The (101̄) surface of monoclinic Ba₂SiSe₃S (P2₁, No. 4) (from the bulk band edges) was studied in ML-HSE06 hybrid DFT, where its E_vac − E_VBM equals 4.90 eV.
The (0001) surface of rhombohedral NaGdTe₂ (R3̄m, No. 166) (from the bulk band edges) was studied in ML-HSE06 hybrid DFT, where its E_vac − E_VBM equals 3.46 eV.
Within ML-HSE06 hybrid DFT, the (20-1) surface of SrFe2(PO4)2(OH)2 (C2/m) (from the bulk band edges) is found to have an E_vac − E_VBM of 8.52 eV.
The (010) surface of B22P4S3 (Pc) (from the bulk band edges) was studied in ML-HSE06 hybrid DFT, where its E_vac − E_VBM equals 6.41 eV.
The (210) surface of orthorhombic CaScO(GaO₃) (Pnma, No. 62) (from the bulk band edges) was studied in ML-HSE06 hybrid DFT, where its E_vac − E_VBM equals 6.93 eV.
Within ML-r2SCAN meta-GGA, the (102) surface of monoclinic Na₂RuO₄ (P2₁/c, No. 14) (from the bulk band edges) is found to have an E_vac − E_VBM of 5.09 eV.
Within ML-HSE06 hybrid DFT, the (100) surface of tetragonal RbMgB₆F₈ (I4̄m2, No. 119) (from the bulk band edges) is found to have an E_vac − E_VBM of 6.79 eV.
Within ML-HSE06 hybrid DFT, the (110) surface of BrH4CuPO4·H2O (Pmn21) (from the bulk band edges) is found to have an E_vac − E_VBM of 7.51 eV.
The (0001) surface of rhombohedral NaPO₃ (R3̄c, No. 167) (from the bulk band edges) was studied in ML-r2SCAN meta-GGA, where its E_vac − E_VBM equals 5.91 eV.
The (112̄0) surface of hexagonal ScBeCCl (P6₃mc, No. 186) (from the bulk band edges) was studied in ML-HSE06 hybrid DFT, where its E_vac − E_VBM equals 4.92 eV.
Within ML-HSE06 hybrid DFT, the (001) surface of monoclinic Sr₃W₂O₉ (C2/c, No. 15) (from the bulk band edges) is found to have an E_vac − E_VBM of 6.27 eV.
The (101̄) surface of monoclinic Rb₂LiMnO₄ (P2₁/m, No. 11) (from the bulk band edges) was studied in ML-r2SCAN+U, where its E_vac − E_VBM equals 3.62 eV.
The (001) surface of Ba3MnTa2O9 (C2/c) (from the bulk band edges) was studied in ML-HSE06 hybrid DFT, where its E_vac − E_VBM equals 4.10 eV.
The (010) surface of BeCd2Si3As3P3 (P21/c) (from the bulk band edges) was studied in ML-r2SCAN meta-GGA, where its E_vac − E_VBM equals 5.23 eV.
The (001) surface of monoclinic Mg₈Be₃ZnO₁₂ (P2/c, No. 13) (from the bulk band edges) was studied in ML-r2SCAN meta-GGA, where its E_vac − E_VBM equals 5.63 eV.
The (001) surface of triclinic Y₄PdO₇ (P1̄, No. 2) (from the bulk band edges) was studied in ML-r2SCAN meta-GGA, where its E_vac − E_VBM equals 5.28 eV.
Within ML-HSE06 hybrid DFT, the (001) surface of monoclinic Li₂WO₄·H₂O (P2₁, No. 4) (from the bulk band edges) is found to have an E_vac − E_VBM of 8.63 eV.
Within ML-r2SCAN+rVV10, the (101) surface of K2PdI6 (P4/mnc) (from the bulk band edges) is found to have an E_vac − E_VBM of 5.94 eV.
The (112̄) surface of monoclinic PaO₂ (C2/c, No. 15) (from the bulk band edges) was studied in ML-r2SCAN meta-GGA, where its E_vac − E_VBM equals 2.84 eV.
Within ML-HSE06 hybrid DFT, the (011̄5) surface of rhombohedral Tl₂TiTeO₆ (R3, No. 146) (from the bulk band edges) is found to have an E_vac − E_VBM of 6.22 eV.
The (001) surface of orthorhombic Cs₅SiP₃ (Pnma, No. 62) (from the bulk band edges) was studied in ML-HSE06 hybrid DFT, where its E_vac − E_VBM equals 1.91 eV.
The (001) surface of Fe3Mn2O6 (I4/mmm) (from the bulk band edges) was studied in ML-HSE06 hybrid DFT, where its E_vac − E_VBM equals 4.94 eV.
The (01-12) surface of KMg4P3 (R-3m) (from the bulk band edges) was studied in ML-r2SCAN+rVV10, where its E_vac − E_VBM equals 3.75 eV.
Within ML-HSE06 hybrid DFT, the (100) surface of Nb6TlAg2MoCl19 (P-1) (from the bulk band edges) is found to have an E_vac − E_VBM of 5.44 eV.
Within ML-r2SCAN meta-GGA, the (310) surface of LaSBr (Pbca) (from the bulk band edges) is found to have an E_vac − E_VBM of 6.29 eV.
Within ML-HSE06 hybrid DFT, the (311) surface of cubic Ca₃YAs₃ (P2₁3, No. 198) (from the bulk band edges) is found to have an E_vac − E_VBM of 3.68 eV.
Within ML-HSE06 hybrid DFT, the (100) surface of PbFeP2S7 (P21/c) (from the bulk band edges) is found to have an E_vac − E_VBM of 6.32 eV.
The (100) surface of monoclinic PbAsS (P2₁/c, No. 14) (from the bulk band edges) was studied in ML-r2SCAN meta-GGA, where its E_vac − E_VBM equals 4.45 eV.
Within ML-r2SCAN+rVV10, the (112̄0) surface of rhombohedral IrSF (R3m, No. 160) (from the bulk band edges) is found to have an E_vac − E_VBM of 5.87 eV.
Within ML-HSE06 hybrid DFT, the (001) surface of orthorhombic (NO)(BrOF₄) (Pnma, No. 62) (from the bulk band edges) is found to have an E_vac − E_VBM of 9.61 eV.
Within ML-r2SCAN+rVV10, the (100) surface of monoclinic RbCr₅S₈ (C2/m, No. 12) (from the bulk band edges) is found to have an E_vac − E_VBM of 4.72 eV.
The (110) surface of orthorhombic ZnSiAs₂ (I2₁2₁2₁, No. 24) (from the bulk band edges) was studied in ML-r2SCAN+rVV10, where its E_vac − E_VBM equals 5.20 eV.